glassy Al/Ti/Y-doped SiO2 (7 cation % Al, 5 cation % Ti and 4 cation % Y) by ML-r2SCAN (remark: a learned potential made the glass) → formation energy -2.97 eV/atom
glassy Si27.8La6.6Ti2.2O50.8N12.7 by ML-r2SCAN (remark: a learned potential made the glass) → formation energy -2.66 eV/atom
glassy Si-Al-Mg-Ti-O (cation ratio Si:Al:Mg:Ti = 48:21:17:14) by ML-r2SCAN (remark: a learned potential made the glass) → formation energy -2.99 eV/atom
amorphous Mg48Si38Fe14 oxide by ML-r2SCAN (remark: a learned potential made the glass) → formation energy -2.85 eV/atom
amorphous Si55Ti45 oxide by ML-r2SCAN (remark: a learned potential made the glass) → formation energy -2.94 eV/atom
amorphous S57Y24Mg19 oxide by ML-r2SCAN (remark: a learned potential made the glass) → formation energy -2.72 eV/atom
glassy aluminum-germanium-arsenic-selenium (10 at.% Al, 23 at.% Ge, 14 at.% As and 53 at.% Se) by ML-r2SCAN+D3 (remark: a learned potential made the glass) → formation energy -0.28 eV/atom
glassy antimony-tellurium-selenium (23 at.% Sb, 33 at.% Te and 44 at.% Se) by ML-r2SCAN+D3 (remark: a learned potential made the glass) → formation energy -0.04 eV/atom
glassy silicon-arsenic (86 at.% Si and 14 at.% As) by ML-r2SCAN+D3 (remark: a learned potential made the glass) → formation energy -0.44 eV/atom
amorphous Mg43La34Si23 oxide by ML-r2SCAN (remark: a learned potential made the glass) → formation energy -3.22 eV/atom
amorphous Sb77Ti23 oxide by ML-r2SCAN (remark: a learned potential made the glass) → formation energy -1.99 eV/atom
glassy germanium-selenium (33 at.% Ge and 67 at.% Se) by ML-r2SCAN+D3 (remark: a learned potential made the glass) → formation energy -0.17 eV/atom
glassy germanium-tellurium-selenium (21 at.% Ge, 34 at.% Te and 45 at.% Se) by ML-r2SCAN+D3 (remark: a learned potential made the glass) → formation energy -0.06 eV/atom
glassy Al23.3Ge16.8O42.5N17.4 by ML-r2SCAN (remark: a learned potential made the glass) → formation energy -2.15 eV/atom
glassy gallium-germanium-sulfur (12 at.% Ga, 29 at.% Ge and 59 at.% S) by ML-r2SCAN+D3 (remark: a learned potential made the glass) → formation energy -0.38 eV/atom
amorphous Sb25As5Si5Se65 by ML-r2SCAN+D3 (remark: a learned potential made the glass) → formation energy -0.17 eV/atom